formula; symmetry; case; method; migration barrier [eV]
SrCu2Ge2; I4/mmm; Va_Sr migration, path: the easiest; ML-r2SCAN on a learned potential's paths; 2.66
Sr3Si(CN)3; P63/m; Va_Sr migration, ion charge: 2, path: the easiest; ML-HSE06 on a learned potential's paths; 1.22
Si2CZn; I-42d; migration of the Zn interstitial, path: the easiest; ML-HSE06 on a learned potential's paths; 0.38
MgRu2Te5; Pmn21; Va_Te migration, path: the easiest; ML-HSE06 on a learned potential's paths; 1.45
Nd3FeO6; Cmc21; Va_O migration, ion charge: -2, path: the easiest; ML-r2SCAN on a learned potential's paths; 0.77
Sc2Sn2O7; P-6m2; Va_O migration, ion charge: -2, path: the easiest; ML-r2SCAN on a learned potential's paths; 0.72
BaCuCr2O8; P-1; Va_Cu migration, ion charge: 2, path: the easiest; ML-r2SCAN+U on a learned potential's paths; 1.42
ScNiPt; Pnma; Ni migration by the vacancy mechanism, path: the easiest; ML-r2SCAN on a learned potential's paths; 1.02